Ge<sub>7</sub>P<sub>16</sub>Sn [Pm], at 300 K by ML-r2SCAN meta-GGA => isotopically pure lattice thermal conductivity 10 W/(m K)